Pt3Zn/O-terminated diamond(110) metal-semiconductor junction
functional: ML-r2SCAN meta-GGA
areal energy density of the interface: 2.48 J/m²